Estimated by a model fitted to DFT

When substitutional Cl on the N sublattice next to an extra, interstitial Ga atom in wurtzite GaN (P63mc) is calculated with estimated HSE06, the binding energy (positive if they attract) (Cl_N(+2) + Ga_i(+3) → Cl_N–Ga_i(+5)) is -2.38 eV.

We ran ML-HSE06 on a nearest-neighbor pair of a N interstitial and O in place of one F atom in fluorite CaF2 and found that its neutral complex dissociation energy is 1.51 eV.

When a complex of Ba replacing an Al atom and Cl replacing an As atom in zinc-blende AlAs is calculated with ML-predicted HSE06, the binding energy for Ba_Al(-1) + Cl_As(+1) → Ba_Al–Cl_As(0) is 1.36 eV.

When a B_Si substitution next to an O atom occupying a Si site in 4H-SiC is calculated with estimated HSE06, the binding energy of the pair in charge state 0 is 0.98 eV.